At the ML-DFT-PBEsol level, the (221) surface of LiPtAl2 (Fm-3m) shows an electron work function of 3.79 eV.

At the ML-DFT-PBEsol level, the In2 Mg1 Nd3(10-13) surface (P-3m1, #164) shows an electron work function of 3.41 eV.

At the ML-r2SCAN+rVV10 level, the (0001) surface of Li3B2 (R-3m) shows an electron work function of 3.18 eV.

According to ML-DFT-r2SCAN, the Au1 Si1 Ti1(001) surface (P1, #1) has an electron work function of 4.59 eV.

At the ML-r2SCAN+rVV10 level, the Ag2 Se2 Te1(201) surface (C2/m, #12) shows an electron work function of 5.01 eV.

At the ML-DFT-r2SCAN level, the Ca2 Pd4 Zn3(111) surface (Cmce, #64) shows an electron work function of 3.42 eV.

According to ML-DFT-r2SCAN, the B4 Co3 Fe1(010) surface (Pm, #6) has an electron work function of 4.90 eV.

According to ML-DFT-r2SCAN, the Be1 Hf2 S8 Tb5 Tl1(001) surface (C2/m, #12) has an electron work function of 3.36 eV.